crystal  symmetry  theory  hole mass [m_e]
La₃ScO₆  Ia3̄  ML-r2SCAN  2.86
CeGdH₂Br₄  P6̄m2  ML-r2SCAN+rVV10  19.8
disodium dimolybdate  Pm3̄m  ML-r2SCAN  2.39
SrBeGeO4  Cc  ML-r2SCAN  4.0
MgNb₄SbO₁₂  P1  ML-r2SCAN+U  5.6
C₁₂H₁₆P₂O₂S  R3̄m  ML-r2SCAN+rVV10  7.7
BaCa₂Zr₂H₁₄  I4/mmm  ML-r2SCAN  0.79
C₁₁Br₁₂ClF₃N₂O₂RuS  P1̄  ML-r2SCAN+rVV10  10.7